Compound, Space group, Method, Result
Ca₁₂Y₈Al₆B₅Pt₉, "Pmm2, #25", ML-DFT (r2SCAN), unscreened plasma frequency 2.0 eV
Ca4ZrSc6Be2Sn8, P4/nmm, ML-DFT (r2SCAN), unscreened plasma frequency 1.9 eV
TmCr₃Ga₇Mo intermetallic, "P4/mmm, #123", ML-DFT (r2SCAN), unscreened plasma frequency 2.4 eV
HoThCo₄ intermetallic, "Pmmm, #47", ML-DFT (r2SCAN), unscreened plasma frequency 2.2 eV
tantalum gold carbide Ta₃AuC₂, "Cmcm, #63", ML-DFT (r2SCAN), unscreened plasma frequency 3.6 eV
LiYC₆Te₂, "P2₁/m, #11", ML-DFT (r2SCAN), unscreened plasma frequency 3.5 eV
lanthanum gallium telluride LaGaTe₂, "Pmc2₁, #26", "ML-r2SCAN+rVV10, from the Fermi surface", mean plasma energy ħω_p 0.7 eV
thulium vanadium platinum silicide Tm₄V₂Pt₃Si₃, "C2/c, #15", ML-DFT (r2SCAN), unscreened plasma frequency 1.6 eV
tantalum nickel telluride TaNiTe, "Imma, #74", "ML-r2SCAN, from the Fermi surface", mean plasma energy ħω_p 2.9 eV
VCrMn₂ intermetallic, "P4/mmm, #123", ML-DFT (r2SCAN), unscreened plasma frequency 4.8 eV
Pd₂MnGa intermetallic, "I4/mmm, #139", ML-DFT (r2SCAN), unscreened plasma frequency 5.8 eV
Al₅In₂Ga₅B₂Te₄, "I4̄m2, #119", ML-DFT (r2SCAN), unscreened plasma frequency 2.1 eV